Surrogate-model predictions for known or invented materials (not calculations).

Ga0.5625In0.4375As/AlSb0.25P0.75, coherently strained to (001)-oriented GaAs was studied in ML-HSE06 with spin–orbit coupling (remark: this method failed a lab check), where its electron barrier from the first layer into the second equals 0.2 eV.
Within ML-HSE06 with spin–orbit coupling, In0.25Al0.75P/GaAs0.875P0.125 on GaAs(001) (remark: this method failed a lab check) is found to have an electron barrier from the first layer into the second of 0.1 eV.
Within ML-HSE06 with spin–orbit coupling, ZnSe/Zn0.75Cd0.25Se0.9375Te0.0625, coherently strained to (001)-oriented ZnSe (remark: this method failed a lab check) is found to have an electron barrier from the first layer into the second of -0.3 eV.
In0.0625Al0.25Ga0.6875As0.125P0.875/Ga0.8125Al0.1875As, coherently strained to (110)-oriented Hg0.0625Zn0.9375S was studied in ML-HSE06 with spin–orbit coupling (remark: this method failed a lab check), where its electron barrier from the first layer into the second equals 0.0 eV.
Within ML-HSE06 with spin–orbit coupling, GaAs0.75P0.25/Al0.25Ga0.75As0.8125P0.1875 on GaP0.75Sb0.25(001) (remark: this method failed a lab check) is found to have an electron barrier from the first layer into the second of 0.1 eV.
Ge0.1875Si0.8125/GaP, coherently strained to (001)-oriented Ge was studied in ML-HSE06 with spin–orbit coupling (remark: this method failed a lab check), where its electron barrier from the first layer into the second equals 0.5 eV.
Al0.125Ga0.875As/Si0.9375Sn0.0625 on GaAs(001) was studied in ML-HSE06 with spin–orbit coupling (remark: this method failed a lab check), where its electron barrier from the first layer into the second equals -0.6 eV.
Within ML-HSE06 with spin–orbit coupling, In0.5Al0.5As0.4375P0.5625/Ga0.8125In0.1875As, coherently strained to (001)-oriented AlAs0.9375P0.0625 (remark: this method failed a lab check) is found to have an electron barrier from the first layer into the second of -0.4 eV.